According to ML-DFT-r2SCAN, Ca<sub>2</sub>NiMoO<sub>6</sub> (P2<sub>1</sub>/c, monoclinic) has an ε(0) of 22.7.

According to ML-r2SCAN+rVV10, with HSE06's ε∞, Tl<sub>3</sub>PaS<sub>4</sub> (Cmmm, orthorhombic) has an ε(0) of 25.3.

At the ML-DFT-HSE06 level, ThNbO<sub>3</sub>N (P2<sub>1</sub>, monoclinic) shows an ε(0) of 31.2.

According to ML-DFT-r2SCAN, NaSi<sub>2</sub>(PO<sub>4</sub>)<sub>3</sub> (R-3c, rhombohedral) has an ε(0) of 6.50.

According to ML-r2SCAN+U and HSE06, FeAs<sub>2</sub>O<sub>4</sub> (P4<sub>2</sub>/mbc, tetragonal) has an ε(0) of 8.3.

At the ML-r2SCAN+rVV10 level, C12H8S4 (P-1) shows an ε(0) of 4.18.

At the ML-r2SCAN+U and HSE06 level, InGa7Ti8F48 (P-1) shows an ε(0) of 7.5.

At the ML-r2SCAN and r2SCAN+rVV10 level, Mg8TiWSe7S5 (P3m1) shows an ε(0) of 13.2.